ML-r2SCAN with HSE06 band edges predicts that N on O's site in Ca2Sb2O7 in Imma (in the growth that favours it most) (remark: further charges may be stable) has a defect formation energy E^f for a mid-gap Fermi level of 3.3 eV. ML-r2SCAN+rVV10 with HSE06 band edges predicts that Cl on S's site in AgGaP2S6 in P-31c (in the growth that favours it most) (remark: further charges may be stable) has a defect formation energy E^f for a mid-gap Fermi level of 1.1 eV. ML-r2SCAN+rVV10 with HSE06 band edges predicts that O substituting for Y in YOsH₅ (yttrium osmium hydride) in Cmcm (under the most favorable growth conditions for the defect) (remark: further charges may be stable) has a defect formation energy E^f for a mid-gap Fermi level of 4.2 eV. an ML model of the study of a defect (r2SCAN, against HSE06's band edges) gives an interstitial H atom in LuSmO₃ (lutetium samarium oxide) in Ibca (remark: further charges may be stable) a mid-gap defect formation energy in the most favourable chemical-potential limit of 0.8 eV. ML-r2SCAN with HSE06 band edges gives Sb on In's site in InCrSbO6 in P42nm (in the growth that favours it most) (remark: further charges may be stable) a defect formation energy E^f for a mid-gap Fermi level of -0.8 eV. ML-r2SCAN with HSE06 band edges gives Ni substituting for vanadium in Ba₂VN₃ (barium vanadium nitride) in Cmce (under the most favorable growth conditions for the defect) (remark: further charges may be stable) a defect formation energy E^f for a mid-gap Fermi level of 1.8 eV. ML-r2SCAN+rVV10 with HSE06 band edges predicts that Ag vacancy in Ag2ZnSiTe2Se2 in C2 (in the growth that favours it most) (remark: further charges may be stable) has a defect formation energy E^f for a mid-gap Fermi level of 0.0 eV. an ML model of the study of a defect (r2SCAN, against HSE06's band edges) gives F substituting for S in Tl₃Au₅S₄ (thallium gold sulfide) in R3̄m (remark: further charges may be stable) a mid-gap defect formation energy in the most favourable chemical-potential limit of 1.4 eV. ML-r2SCAN with HSE06 band edges gives an O self-interstitial in Gd₂Zn₅MoO₁₁ (gadolinium zinc molybdenum oxide) in Pbcn (under the most favorable growth conditions for the defect) (remark: further charges may be stable) a defect formation energy E^f for a mid-gap Fermi level of 2.4 eV. ML-r2SCAN with HSE06 band edges predicts that Cl substituting for O in O₆SnSrTe in P312 (under the most favorable growth conditions for the defect) (remark: further charges may be stable) has a defect formation energy E^f for a mid-gap Fermi level of 1.3 eV. ML-r2SCAN with HSE06 band edges gives P vacancy in GaP in P63mc (in the growth that favours it most) (remark: further charges may be stable) a defect formation energy E^f for a mid-gap Fermi level of 2.7 eV. an ML model of the study of a defect (r2SCAN, against HSE06's band edges) predicts that Fe substituting for Hf in GaHfTaN₄ (gallium hafnium tantalum nitride) in P4₁ (remark: further charges may be stable) has a mid-gap defect formation energy in the most favourable chemical-potential limit of 2.4 eV. ML-r2SCAN with HSE06 band edges gives F substituting for O in Rh2O3(II)-type Ga₂O₃ (under the most favorable growth conditions for the defect) (remark: further charges may be stable) a defect formation energy E^f for a mid-gap Fermi level of -0.9 eV. ML-r2SCAN+rVV10 with HSE06 band edges predicts that the Se vacancy in Cu₆S₄Se₄TaV in Pc (under the most favorable growth conditions for the defect) (remark: further charges may be stable) has a defect formation energy E^f for a mid-gap Fermi level of 2.9 eV. ML-r2SCAN+rVV10 with HSE06 band edges predicts that F on Te's site in SrLaAsTe in R3m (in the growth that favours it most) (remark: further charges may be stable) has a defect formation energy E^f for a mid-gap Fermi level of 0.3 eV. an ML model of the study of a defect (r2SCAN+rVV10, against HSE06's band edges) predicts that interstitial Ga in MgSnSb2 in P-4m2 (remark: further charges may be stable) has a mid-gap defect formation energy in the most favourable chemical-potential limit of 1.3 eV.